MgYAuZn (P4mm, no. 99) was studied in ML-r2SCAN meta-GGA, where its estimated band gap equals 0.00 eV.
Within ML-r2SCAN meta-GGA, amorphous SiO2/HfO2 with an oxide layer of 50% La and 50% Ra (remark: a learned potential made the glass; this method failed a lab check; the HfO2 is largely crystalline) is found to have a threshold voltage shift of -0.917 V.
Fr2PtH2 (I4/mmm, no. 139) was studied in ML-r²SCAN+rVV10, where its formation energy from the elements equals -0.30 eV atom⁻¹.
amorphous 32.4Nb2O5·35.3TiO2·14.7Al2O3·17.6SiO2 was studied in ML-r2SCAN meta-GGA (remark: a learned potential made the glass), where its static dielectric constant ε_0 equals 16.8.
RhSi/O-terminated diamond(100) was studied in ML-r²SCAN with HSE06 band edges (remark: this method failed a lab check), where its electron injection barrier equals 2.96 eV.
the V3Sb(100) [Pm-3n]/Bi2Se3(0001) [R-3m] interface was studied in ML-r²SCAN+rVV10 (remark: this method failed a lab check), where its work of separation equals 2.15 J/m2.
a Ru15IrSi16(1 1 0) slab (Fm-3m, no. 225) was studied in ML-r2SCAN meta-GGA, where its work function equals 4.92 eV.
Within ML-r2SCAN meta-GGA, Nb3VMn8 (R3m, no. 160) is found to have a formation energy from the elements of 0.01 eV atom⁻¹.
the β-AlIn0.25Ga0.75O3–β-AlGaO3 heterointerface (substrate: β-In0.25Ga1.75O3(010)) was studied in an ML model of a dielectric-dependent hybrid+SOC (remark: this method failed a lab check), where its valence-band edge of the first layer above that of the second layer equals -0.08 eV.
Ti2PtAuAlN (P-3m1, no. 164) was studied in ML-r2SCAN meta-GGA, where its estimated band gap equals 0.00 eV.
a Cs2Nb4O11(0 0 1) slab (Imma, no. 74) was studied in an ML model of the study of adsorption in HSE06+D4 (starting from r²SCAN's structures), where its hydrogen adsorption energy E_ads at the HSE06-D4 level equals 0.31 eV.
Substitutional germanium on the titanium site (Ge_Ti) in titanium(IV) oxide (C2/c, no. 15) was studied in ML-r²SCAN with HSE06 band edges (remark: further charges may be stable), where its (0/−1) thermodynamic transition level above the valence band edge equals 4.85 eV.
Sr3Zn5 (Cmcm) was studied in ML-r2SCAN meta-GGA, where its estimated band gap equals 0.00 eV.
Within ML-r2SCAN meta-GGA, an AgIr2O4(1 1 1) slab (Fd-3m, no. 227) is found to have a surface energy γ of 1.22 J/m2.
Sr migration by the interstitial mechanism in SrSiP2 (P41212) (charge: 3, path: the easiest) was studied in ML-r²SCAN on a learned potential's paths, where its barrier height for migration equals 0.49 eV.
Within ML-r²SCAN+rVV10 with HSE06 band edges, a film of BaNbO3(100) [Pm-3m] on BaTiO3(11-20) [R3m] (remark: this method failed a lab check) is found to have an electron injection barrier of 0.20 eV.
Within ML-r²SCAN and HSE06, SrZrSi3O9 (P-6c2, no. 188) is found to have a static ε_r of 8.1.
Within ML-r²SCAN+rVV10, a Sr6TaO8(1 1 1) slab (Fm-3m, no. 225) is found to have a surface energy γ of 0.65 J/m2.
Within ML-r²SCAN, quasi-harmonic to first order, MgZnTeO (R3m, no. 160) is found to have a r2SCAN-calculated average linear thermal expansivity at T = 300 K of 7.7 10⁻⁶/K.
Within ML-r2SCAN meta-GGA, Ca2GeSe4 (P4/nmm, no. 129) is found to have a formation energy from the elements of -1.39 eV atom⁻¹.
the Ga(010)/CaTiO3(001) interface was studied in ML-r²SCAN+rVV10 with HSE06 band edges, where its electron injection barrier equals 0.13 eV.
the Au(111)/MgCO3(10−14) interface was studied in ML-r²SCAN+rVV10 with HSE06 band edges, where its electron injection barrier equals 3.50 eV.
a Ba8MgCuAg9(0 1 0) slab (P2/m, no. 10) was studied in ML-r2SCAN meta-GGA, where its work function equals 2.43 eV.
crystalline Os deposited on a-ZrO2, interfacial oxygen 7 nm⁻² was studied in ML-r2SCAN meta-GGA (remark: a learned potential made the glass), where its ideal work of separation with unrelaxed surfaces equals 1.66 J/m2.
Within ML-r²SCAN+rVV10, a-Sr10B11Te40S39 (remark: a learned potential made the glass) is found to have a density (d) of 4.20 g/cm3.
Within ML-r²SCAN+rVV10, C2/m MgV2O6(001) on Pm-3m NbRh3(111) (remark: this method failed a lab check) is found to have a work of separation of 2.00 J/m2.
Within ML-r2SCAN meta-GGA, La5Ba2Zn (Pbam, no. 55) is found to have an estimated band gap of 0.00 eV.
Within ML-r²SCAN+rVV10, a neutral In vacancy in YIn2Te3 (C2/m) (In-rich) is found to have a defect formation enthalpy ΔH_f of 0.21 eV.
Li3Ca2US6 (Cmcm) was studied in ML-r2SCAN meta-GGA, where its estimated band gap equals 1.42 eV.
Within ML-r2SCAN meta-GGA, a-Zr0.47Si0.3Hf0.23O1.286N0.476 (remark: a learned potential made the glass) is found to have a static dielectric constant ε_0 of 18.3.
Within ML-RPBE, a La5Se4(3 1 0) slab (I4/m, no. 87) is found to have an energy of sulfur adsorption with the revised Perdew–Burke–Ernzerhof (RPBE) functional of -3.10 eV.
a-Hf0.53Al0.39Ta0.08O1.274N0.381 was studied in ML-r2SCAN meta-GGA (remark: a learned potential made the glass), where its static dielectric constant ε_0 equals 17.2.